Calculated results with some random noise added

| Formula | Symmetry | System | Theory | Remark | Result |
|---|---|---|---|---|---|
| HfZrO4 | Pc | F on the O site paired with the Zr vacancy, an ordered alloy | approximate HSE06 | F_O–v_Zr can rearrange into a lower defect; v_Zr can rearrange into a lower defect | binding energy for F_O(+1) + v_Zr(-2) → F_O–v_Zr(-1) 1.66 eV |
| h-BN | P63/mmc | C_N substitutional defect as a nearest neighbour of Be occupying one B site | approximate HSE06 | - | binding energy (positive if they attract) (Be_B(0) + C_N(+1) → Be_B–C_N(+1)) 0.45 eV |
| α-quartz SiO2 | P3221 | Mg substituting for Si as a nearest neighbour of the Na_i defect | approximate HSE06 | the host may rearrange around Mg_Si–Na_i(+2); the host may rearrange around Mg_Si(+1); a lower state of Mg_Si(+1) may be missing | binding energy (positive if they attract) (Mg_Si(+1) + Na_i(+1) → Mg_Si–Na_i(+2)) 0.25 eV |
| zinc-blende GaP | F-43m | N on the P sublattice and one S atom in place of a host P atom side by side | approximate HSE06 | the host may rearrange around N_P–S_P(-1) | charge transition level (+1/-1) below the conduction band minimum 0.46 eV |
| rutile SnO2 | - | empty Sn lattice site with a single O vacancy as its nearest neighbour | approximate HSE06 | the host may rearrange around v_O–v_Sn(+1); v_O–v_Sn can rearrange into a lower defect; the host may rearrange around v_Sn(-1); v_Sn can rearrange into a lower defect | stabilization energy of the pair in v_O(+2) + v_Sn(-1) → v_O–v_Sn(+1) 3.27 eV |
| anatase TiO2 | - | vacancy on the Ti sublattice and one F atom in place of a host O atom on neighbouring sites | approximate HSE06 | the host may rearrange around F_O–v_Ti(0); the host may rearrange around v_Ti(0) | binding energy of the neutral pair 2.1 eV |
| zircon-type HfSiO4 | - | 1NN complex of the N_O substitutional defect with F on the O sublattice | approximate HSE06 | the host may rearrange around F_O–N_O(-2); the host may rearrange around F_O(-1) | binding energy of the pair in charge state -2 -0.17 eV |
| wurtzite GaN | P63mc | Ge_Ga substitutional defect immediately neighbouring one Cd atom in place of a host Ga atom | approximate HSE06 | - | pair binding energy for a Fermi level at mid-gap 0.6 eV |
| hexagonal La2O3 | - | F on O's site next to Sr on La's site | approximate HSE06 | a level of F_O(0) may be missing | binding energy for all-neutral constituents 4.43 eV |
| bixbyite Sc2O3 | - | F on the O site paired with substitutional Zr on the Sc sublattice | approximate HSE06 | - | +2/+1 thermodynamic level (from VBM) 5.39 eV |
| Si-I | - | complex of Ge substituting for Si and Si at an interstitial site at nearest-neighbour separation | approximate HSE06 | - | binding energy evaluated at mid-gap -0.36 eV |
| monoclinic ZrO2 | - | Al_Zr substitutional defect paired with Sr on the Zr sublattice at nearest-neighbour distance | approximate HSE06 | the host may rearrange around Al_Zr–Sr_Zr(-1) | -1/-3 level below the conduction band minimum 3.52 eV |
| zinc-blende SiGe | F-43m | B on the Ge sublattice paired with the P_Si substitutional defect at nearest-neighbour distance, an ordered alloy | approximate HSE06 | P_Si(+1) can rearrange into a lower defect | pair binding energy for a Fermi level at mid-gap 0.45 eV |
| θ-Al2O3 | - | 1NN complex of a single Al vacancy with the N_O substitutional defect | approximate HSE06 | N_O–v_Al can rearrange into a lower defect | charge-conserving binding energy for N_O(+1) + v_Al(0) → N_O–v_Al(+1) 4.56 eV |
| beta-Si3N4 | P63/m | V_Si vacancy | approximate HSE06 | v_Si can rearrange into a lower defect | energy of the 0/-1 transition above the valence band top 1.24 eV |
| diamond-cubic Ge | Fd-3m | C on the Ge sublattice next to an empty Ge lattice site | approximate HSE06 | - | transition level below conduction band (0/-1) 0.77 eV |
| 4H-SiC | P63mc | boron at a silicon site | approximate HSE06 | - | position of the 0/-1 level above the VBM -0.39 eV |
| ferroelectric orthorhombic HfO2 | - | Mg on Hf's site next to interstitial H | approximate HSE06 | the host may rearrange around Mg_Hf–H_i(+1) | transition level above valence band (+1/-1) 1.01 eV |
| diamond (C) | - | Si on the C sublattice in the first coordination shell of substitutional N on the C site | approximate HSE06 | - | fixed-charge binding energy for N_C(+1) + Si_C(0) → N_C–Si_C(+1) 1.17 eV |
| fluorite CaF2 | - | diffusing B interstitials [-1], unpaired electrons: 2 | approximate HSE06 | - | diffusion barrier (in all three dimensions) 1.14 eV |
| crystalline InGaZnO4, with Ga and Zn ordered in rows | - | N_O-F_i pair | approximate HSE06 | N_O–F_i(+1) can rearrange into a lower defect; the host may rearrange around N_O–F_i(+1); N_O–F_i(0) can rearrange into a lower defect; the host may rearrange around N_O–F_i(0); N_O–F_i can rearrange into a lower defect | transition level above valence band (+1/0) 1.66 eV |
| Rh | - | Ag on Rh moving with a neighbouring V_Rh, fcc | approximate r2SCAN | - | migration barrier (in all three dimensions) 1.59 eV |
| antiferrodistortive SrTiO3 | - | Fe on Ti's site next to a vacancy of O | approximate HSE06 | sensitive to the host's soft mode; the perfect host can distort, which the reference lacks | binding energy (positive if they attract) (Fe_Ti(-1) + v_O(+2) → Fe_Ti–v_O(+1)) 0.66 eV |
| cubic Y2O3 | Ia-3 | Zn_Y substitution | approximate HSE06 | the host may rearrange around Zn_Y(+1); the host may rearrange around Zn_Y(+2) | +2/+1 level below the conduction band minimum 5.08 eV |
| AlAs | F-43m | Ge migration by the vacancy mechanism, zinc-blende, on Al's site, paired with a vacancy of Al, charge -2 | approximate HSE06 | - | activation energy for migration (in all three dimensions) 2.02 eV |
| zinc-blende InP | - | C_P-Mg_In complex | approximate HSE06 | the host may rearrange around C_P–Mg_In(+2) | stabilization energy of the pair in C_P(-1) + Mg_In(-1) + 4 h⁺ → C_P–Mg_In(+2) 0.7 eV |
| β-Ga2O3 | - | calcium atom occupying a gallium site next to an extra, interstitial hydrogen atom | approximate HSE06 | - | ε(+1/0) referenced to the valence band edge 0.41 eV |
| zinc-blende GaAs | - | Sb in interstitial configuration in charge state +1 | approximate HSE06 | - | migration energy (in all three dimensions) 0.99 eV |
| wurtzite AlN | - | Zr occupying one Al site as a nearest neighbour of Zn substituting for Al | approximate HSE06 | - | fixed-charge binding energy for Zn_Al(-1) + Zr_Al(0) → Zn_Al–Zr_Al(-1) 0.48 eV |
| cuprite (Cu2O) | - | Zn_Cu-Zn_Cu pair | approximate HSE06 | the host may rearrange around Zn_Cu–Zn_Cu(-1) | charge-conserving binding energy for Zn_Cu(-1) + Zn_Cu(0) → Zn_Cu–Zn_Cu(-1) 0.46 eV |
| Ti | P63/mmc | Ta(Ti) diffusing via V(Ti), hcp | approximate r2SCAN | - | activation energy for migration (in all three dimensions) 0.33 eV |
| garnet Y3Al5O12 | - | interstitial Co atom [+3], unpaired electrons: 4 | approximate r2SCAN | - | migration energy (in all three dimensions) 1.28 eV |